ML estimates (not simulated directly).

Within ML-r²SCAN, monoclinic Sr2Au8Bi (#12) is found to have an intraband plasma frequency of 3.89 eV. tetragonal La5Ga2Hf (#140) was studied in ML-r²SCAN, where its intraband plasma frequency equals 2.14 eV. orthorhombic Ba2NiGe (#64) was studied in ML-r2SCAN+rVV10, where its intraband plasma frequency equals 1.84 eV. Within ML-r²SCAN, orthorhombic CuAuV3 (#71) is found to have an intraband plasma frequency of 2.95 eV.